Surrogate-model predictions

Within estimated r2SCAN+rVV10, P-6m2 MoC(11-20) grown on Cmcm DyCl3(010) (remark: this method failed a lab check: work of separation) is found to have an interface separation energy of 0.73 J m⁻².
F-43m ZnS(100) grown on Pm-3m PbTiO3(100) was studied in estimated r2SCAN+rVV10, where its interface separation energy equals 1.28 J m⁻².
Within estimated r2SCAN+rVV10, Im-3m K(111) on P-4m2 Si3Ge(110) [diamond structure (100)] (remark: this method failed a lab check: work of separation) is found to have an interface separation energy of 1.53 J m⁻².
Within estimated r2SCAN+rVV10, Cmc21 Ca3Ti2O7(110) grown on P63mc AlN(11-20) is found to have an interface separation energy of 2.17 J m⁻².
Within estimated r2SCAN+rVV10, Pmmn Cu3Ge(001) grown on Fm-3m Li2S(111) (remark: this method failed a lab check: work of separation) is found to have an interface separation energy of 0.63 J m⁻².
Fm-3m Pb(110) grown on I41/amd Sn(100) was studied in estimated r2SCAN+rVV10, where its interface separation energy equals 0.85 J m⁻².
Within estimated r2SCAN+rVV10, Cmmm Ta5B6(010) grown on R-3m Ti8C5(01-15) is found to have an interface separation energy of 4.5 J m⁻².
P-3m1 ZrTe2(0001) on P63/mmc InGaO3(0001) was studied in estimated r2SCAN+rVV10 (remark: this method failed a lab check: work of separation), where its interface separation energy equals 0.27 J m⁻².
Pm-3m CoAl(110) grown on I41/a BaWO4(101) was studied in estimated r2SCAN+rVV10 (remark: this method failed a lab check: work of separation), where its interface separation energy equals 0.43 J m⁻².
the Zn(0001)/α-MoB-type MoB(112) interface was studied in estimated r2SCAN+rVV10 (remark: this method has passed no lab check, and failed one on pairs that react), where its work of interfacial separation per unit area equals 2.42 J m⁻².
Within estimated r2SCAN+rVV10, Pnma Co2Si(101) on P63/mmc Li3P(0001) (remark: this method failed a lab check: work of separation) is found to have an interface separation energy of 1.9 J m⁻².
Within estimated r2SCAN+rVV10, P63/m AcCl3(10-10) grown on Pnma Ca2Ge(100) is found to have an interface separation energy of 0.36 J m⁻².
Pm-3m NbIr3(100) grown on Pm-3m ScPd3(110) was studied in estimated r2SCAN+rVV10, where its interface separation energy equals 4.2 J m⁻².
Within estimated r2SCAN+rVV10, the Pd(001)/anti-CdI2-type Ta2C(0001) interface (remark: this method has passed no lab check, and failed one on pairs that react) is found to have a work of interfacial separation per unit area of 5.87 J m⁻².
I41md NbAs(001) on I4/mmm In(101) was studied in estimated r2SCAN+rVV10, where its interface separation energy equals 3.01 J m⁻².
Within estimated r2SCAN+rVV10, NiAl(110) on ZrO2(110) (polar orthorhombic hafnia structure) (remark: this method failed a lab check: a work of adhesion's change between two substrates) is found to have a work of interfacial separation per unit area of 1.65 J m⁻².
Within estimated r2SCAN+rVV10, P-3m1 Ba5Nb4O15(0001) grown on R-3m LiCoO2(0001) is found to have an interface separation energy of 2.02 J m⁻².
Within estimated r2SCAN+rVV10, Pm-3m TbHg(100) on Fm-3m CsH(110) (remark: this method failed a lab check: work of separation) is found to have an interface separation energy of 0.9 J m⁻².
Within estimated r2SCAN+rVV10, Cmcm YSi(010) grown on Fm-3m LiI(111) (remark: this method failed a lab check: work of separation) is found to have an interface separation energy of 0.82 J m⁻².
the CuAu(101)/cubic perovskite-type SrVO3(110) interface was studied in estimated r2SCAN+rVV10 (remark: this method has passed no lab check, and failed one on pairs that react), where its work of interfacial separation per unit area equals 0.87 J m⁻².
Within estimated r2SCAN+rVV10, Pnma Sb2Se3(101) on I4/mmm Bi2O2Se(103) is found to have an interface separation energy of 0.47 J m⁻².
Within estimated r2SCAN+rVV10, I4/mmm TaNi2(110) on Fd-3m Si(111) (remark: this method failed a lab check: work of separation) is found to have an interface separation energy of 3.71 J m⁻².
P63/mcm Nb5N6(0001) grown on P4/mbm Ta3B2(111) was studied in estimated r2SCAN+rVV10, where its interface separation energy equals 3.35 J m⁻².
Pm-3m LaZn(100) grown on I4/mcm Nb5Ge3(211) was studied in estimated r2SCAN+rVV10, where its interface separation energy equals 3.09 J m⁻².
Within estimated r2SCAN+rVV10, P63/mmc Re(0001) grown on P63/mmc Sr(0001) is found to have an interface separation energy of 2.27 J m⁻².
Within estimated r2SCAN+rVV10, P6/mmm ThNi2(0001) grown on Cmcm VB(001) is found to have an interface separation energy of 5.61 J m⁻².
I41md TaAs(103) on I4/mmm MoSi2(101) was studied in estimated r2SCAN+rVV10, where its interface separation energy equals 2.17 J m⁻².
Within estimated r2SCAN+rVV10, Pm-3m YB6(110) grown on I4/mmm Nd2O2Te(103) (remark: this method failed a lab check: work of separation) is found to have an interface separation energy of 1.43 J m⁻².
Fm-3m ScAs(100) grown on R-3m Ca2PI(10-14) was studied in estimated r2SCAN+rVV10 (remark: this method failed a lab check: work of separation), where its interface separation energy equals 0.58 J m⁻².
Fm-3m MgSe(100) grown on Pm-3m KZnF3(110) was studied in estimated r2SCAN+rVV10, where its interface separation energy equals 0.78 J m⁻².
Within estimated r2SCAN+rVV10, P63/mmc Os(10-10) on P63/mcm Y5Ge3(10-10) is found to have an interface separation energy of 4.22 J m⁻².
P63/mmc C(0001) grown on I4/mcm Ta2B(101) was studied in estimated r2SCAN+rVV10, where its interface separation energy equals 1.31 J m⁻².